Estimated by a model fitted to DFT

With ML-predicted HSE06, we obtain for a Ta–In defect pair (Ta_Ga–In_Ga) in beta-Ga2O3 (No. 12) an E_bind for In_Ga⁰ + Ta_Ga⁰ ⇌ (In_Ga–Ta_Ga)⁰ (energy released on pairing) of 0.07 eV.
Calculations on a Zr–La defect pair (Zr_Y–La_Y) in C-type Y2O3 with estimated HSE06 yield an E_bind for neutral defects (energy released on pairing) of 0.16 eV.
With surrogate HSE06, we obtain for S on O's site next to a vacancy of Si in HfSiO4 (I41/amd) (remark: shallow levels aren't counted) a (+3/+2) thermodynamic transition level above the valence band edge of 1.57 eV.
With surrogate HSE06, we obtain for S on O's site next to a vacancy of O in alpha-Al2O3 (R-3c) an E_bind for S_O⁰ + V_O⁻² ⇌ (S_O–V_O)⁻² (energy released on pairing) of 0.98 eV.
Calculations on a Zr–Fe defect pair (Zr_Ga–Fe_Ga) in wurtzite GaN (No. 186) with ML-HSE06 (remark: shallow levels aren't counted) yield a (+1/0) thermodynamic transition level above the valence band edge of 2.13 eV.
With ML-estimated HSE06, we obtain for B on N's site next to interstitial Li in h-BN (P63/mmc) an E_bind for B_N⁻² + Li_i⁺¹ ⇌ (B_N–Li_i)⁻¹ (energy released on pairing) of 3.41 eV.
With surrogate HSE06, we obtain for a Ga–Al defect pair (Ga_Si–Al_Si) in β-Si3N4 (No. 176) an E_bind for Al_Si⁰ + Ga_Si⁻¹ ⇌ (Al_Si–Ga_Si)⁻¹ (energy released on pairing) of 0.2 eV.
Calculations on a Ni–N defect pair (Ni_i–N_i) in cubic diamond (C) with estimated HSE06 (remark: shallow levels aren't counted) yield a (+1/0) thermodynamic transition level above the valence band edge of 1.91 eV.
With surrogate HSE06, we obtain for a vacancy of Hf next to interstitial O in monoclinic HfO2 (P21/c) (remark: shallow levels aren't counted) a (−2/−4) thermodynamic transition level above the valence band edge of 2.47 eV.
Calculations on a Ta–B defect pair (Ta_Zr–B_Zr) in monoclinic ZrO2 with estimated HSE06 (remark: shallow levels aren't counted) yield a (−1/−2) thermodynamic transition level above the valence band edge of 4.92 eV.
Calculations on migration of the Ga interstitial in orthorhombic Si2N2O (net charge 0) with ML-r2SCAN yield a migration barrier of 0.73 eV.
Calculations on a Ni–Fe defect pair (Ni_i–Fe_i) in c-Si with ML-predicted HSE06 yield an E_bind for Fe_i⁺¹ + Ni_i⁰ ⇌ (Fe_i–Ni_i)⁺¹ (energy released on pairing) of 0.18 eV.